Values estimated by a neural network for real and hypothetical materials (not calculations).

Calculations on the (110) facet of ZnCdSe2 (zinc cadmium selenide) in #122 with an ML model of the study of adsorption in HSE06+D4 (starting from r²SCAN's structures) yield an adsorption energy of H by HSE06+D4 of 1.46 eV.

With ML-r²SCAN+U, we obtain for InP2O2N3 in #74 a bulk modulus of 164 GPa.

Calculations on melt-quenched amorphous 71ZnO-18.3Ga2O3-10.7SiO2 (mol%) with ML-r²SCAN+rVV10 (remark: a learned potential made the glass) yield a formation energy of -1.88 eV/atom.

Calculations on melt-quenched amorphous 25.4Ga2O3-46.2SnO2-19.2Al2O3-9.2In2O3 (mol%) with ML-r²SCAN+rVV10 (remark: a learned potential made the glass) yield a Young's modulus of 131 GPa.